ML-DFT-r2SCAN predicts that the Li–Al exchange defect in LiAl3As2Se2 (space group P-4m2) (charge: 0) has a formation energy of a close antisite pair of 1.2 eV. ML-DFT-r2SCAN gives the Ir–Pd exchange defect in Ir2Pd11 (space group I-43m) (charge: 0) a formation energy of a close antisite pair of 0.0 eV. ML-DFT-r2SCAN predicts that the Ta–Zn exchange defect in Ta3Zn2As (space group P4132) (charge: 0) has a formation energy of a close antisite pair of 2.2 eV. ML-DFT-r2SCAN predicts that Ca and Pd on each other's sites in ErPd2Ca (space group P63/mmc) (charge: 0) has a formation energy of a close antisite pair of 2.4 eV.